Surrogate-model predictions for materials that may not exist

Br5ClK6 [C2/m]
functional: ML-HSE06
predicted band gap: 5.84 eV